Surrogate-model predictions (not calculations)

ML-r²SCAN+U and HSE06 predicts that La$_{2}$Mg$_{2}$Ti$_{2}$NiO$_{10}$ (P2$_{1}$, #4) has a low-frequency dielectric constant of 28.1.
ML-r²SCAN+U and HSE06 gives BaMgCoF$_{6}$ (P$\bar{3}$1m, #162) a low-frequency dielectric constant of 7.5.
ML-r2SCAN meta-GGA predicts that SrH$_{2}$ (Fm$\bar{3}$m, #225) has a low-frequency dielectric constant of 9.0.
ML-r2SCAN meta-GGA predicts that Zn$_{26}$SnS$_{27}$ (F$\bar{4}$3m, #216) has a low-frequency dielectric constant of 9.8.
ML-r²SCAN and r²SCAN+rVV10 gives FrErS$_{2}$ (P6$_{3}$/mmc, #194) a low-frequency dielectric constant of 11.7.
ML-r²SCANh predicts that K2LiGaAs2 (Cmce) has a low-frequency dielectric constant of 11.2.
ML-r2SCAN meta-GGA gives Ag$_{2}$H$_{5}$C$_{14}$N$_{8}$F$_{5}$ (P2$_{1}$/c, #14) a low-frequency dielectric constant of 4.42.
ML-r²SCAN0 gives Ba2Hg(BO3)2 (Pbca) a low-frequency dielectric constant of 8.7.
ML-r2SCAN meta-GGA gives TiMnIrSi (F-43m) a low-frequency dielectric constant of 50.1.
ML-r²SCAN+rVV10 and HSE06 gives C10H14CuN2O6Se (P-1) a low-frequency dielectric constant of 4.30.
ML-r2SCAN meta-GGA gives Li$_{2}$HgO$_{2}$ (I4/mmm, #139) a low-frequency dielectric constant of 7.0.
ML-r2SCAN meta-GGA gives Sr$_{14}$CdHgO$_{16}$ (I4/mmm, #139) a low-frequency dielectric constant of 21.7.
ML-r2SCAN meta-GGA gives Cu$_{2}$ScGaS$_{4}$ (I$\bar{4}$, #82) a low-frequency dielectric constant of 10.0.
ML-r²SCAN+U+rVV10 and HSE06 gives Rb$_{2}$WCl$_{6}$ (P$\bar{6}$2m, #189) a low-frequency dielectric constant of 5.64.
ML-r²SCAN+U and HSE06 gives AlCoSiO$_{6}$ (P312, #149) a low-frequency dielectric constant of 15.9.
ML-r2SCAN meta-GGA gives Ni$_{2}$Ta$_{2}$O$_{7}$ (Cmc2$_{1}$, #36) a low-frequency dielectric constant of 38.6.
ML-r²SCAN+U, with HSE06's ε∞ gives Ag4WO5 (I-4) a low-frequency dielectric constant of 9.1.
ML-r²SCAN and HSE06 predicts that CsV2Cu2F15 (Imma) has a low-frequency dielectric constant of 6.26.
ML-r2SCAN meta-GGA predicts that Be$_{2}$Am$_{2}$GeO$_{7}$ (P1, #1) has a low-frequency dielectric constant of 14.4.
ML-r²SCAN and HSE06 predicts that TaNbZn$_{4}$O$_{8}$ (R$\bar{3}$, #148) has a low-frequency dielectric constant of 30.6.
ML-r2SCAN meta-GGA gives SrHfWO$_{6}$ (P312, #149) a low-frequency dielectric constant of 18.8.
ML-r2SCAN meta-GGA predicts that Ba$_{2}$GaF$_{7}$ (C2/c, #15) has a low-frequency dielectric constant of 9.4.
ML-r²SCAN+rVV10 and HSE06 predicts that C$_{10}$H$_{11}$ClO$_{4}$S (P2$_{1}$, #4) has a low-frequency dielectric constant of 3.65.
ML-r²SCAN0 gives Y$_{2}$ZrO$_{5}$ (Imma, #74) a low-frequency dielectric constant of 13.1.
ML-r2SCAN meta-GGA gives KNa$_{3}$WO$_{5}$ (C2/m, #12) a low-frequency dielectric constant of 7.9.
ML-r2SCAN meta-GGA gives SO3 (R-3c) a low-frequency dielectric constant of 24.1.
ML-r²SCAN and r²SCAN+rVV10 predicts that Ta$_{4}$S$_{9}$Br$_{8}$ (I4mm, #107) has a low-frequency dielectric constant of 6.07.
ML-r²SCAN+U and HSE06 gives MgF2 (Fm-3m) a low-frequency dielectric constant of 6.9.
ML-r²SCAN0 predicts that CuGeF6 (P21/c) has a low-frequency dielectric constant of 5.25.
ML-r²SCAN and r²SCAN+rVV10 gives Li$_{2}$Al$_{6}$SnSb$_{6}$I$_{4}$ (R$\bar{3}$m, #166) a low-frequency dielectric constant of 10.6.
ML-r2SCAN meta-GGA predicts that Rb$_{4}$Ga$_{3}$Si$_{3}$O$_{12}$Cl (P$\bar{4}$3n, #218) has a low-frequency dielectric constant of 5.69.
ML-r²SCAN and r²SCAN+rVV10 predicts that Sr$_{4}$In$_{2}$Te$_{2}$S$_{5}$ (P4/mbm, #127) has a low-frequency dielectric constant of 13.6.